Estimates, from a fitted model

Table. ML-estimated work function [eV].
Zn$_{1.12}$Sn$_{0.88}$Nb$_2$: 4.4
SnAl$_2$S$_4$: 5.3
GeBi2Se4: 5.3
La4In3: 3.1
TlAs$_{0.6}$Sb$_{0.4}$Se$_2$: 4.9
P$_2$S$_5$: 5.2
Cu$_2$TeI$_6$: 5.2
CaSi8Se6F4: 4.9
Y$_{0.1}$Dy$_{0.9}$Mn$_2$: 3.2
Gd$_{0.05}$Tm$_{0.95}$ (space group P6$_3$/mmc): 3.1
Rb$_2$SeBr$_6$: 5.2
Li$_2$Dy$_4$Cd$_3$Sn$_5$: 3.8
CaZnC$_4$Se$_4$N$_4$: 5.0
HfSnMo3S9: 5.0
BaAg$_{0.06}$Cu$_{0.94}$SeF (space group P4/nmm): 4.8
Ag$_2$C$_2$ClHN$_2$Se$_2$: 5.1
LuGaO$_3$: 4.2
Hf$_2$SiS$_6$: 5.6
HfMnAl: 4.0
Sr$_{0.8}$Eu$_{0.2}$P$_3$Pt: 4.1
RuVO3: 4.8
GaBi$_{1.3}$Sb$_{0.7}$Ag$_4$: 4.4
Se17Ge4: 5.1
Cd$_{1.02}$Sn$_{0.98}$N$_2$ (space group P6$_3$mc): 4.8
NbSe$_4$: 4.7
Sc$_{0.96}$Mg$_{0.04}$: 3.5
K$_6$Ca$_6$Zn$_3$Sb$_8$: 3.1
Ag$_2$S$_4$SnSr: 5.3
ScO: 3.1
Zn$_2$C: 4.4
Li$_{0.97}$Sc$_{0.03}$: 2.9
AlO$_{0.8}$Te$_{0.2}$: 4.4